ML-r2SCAN+U gives Ni2SbO3 (space group #2) a formation enthalpy of -1.11 eV per atom.
ML-r2SCAN predicts that YIrAuMg2 (space group Pm) has a formation enthalpy of -0.66 eV per atom.
ML-r2SCAN gives Rh6TlSb4 (space group #187) a formation enthalpy of -0.39 eV per atom.
ML-r2SCAN gives NaTa2Ru3 (space group P4/mmm) a formation enthalpy of -0.24 eV per atom.